Machine-learning estimates, not calculations

hexagonal GaN, Ba_Ga substitution paired with substitutional K on the Ga sublattice
functional: ML-estimated HSE06
binding energy of the pair in charge state -3: -0.31 eV

wurtzite ZnO, Ag on Zn's site next to Nb on Zn's site
functional: ML-HSE06
binding energy (attraction positive) for Ag_Zn(-1) + Nb_Zn(+1) → Ag_Zn–Nb_Zn(0): 0.66 eV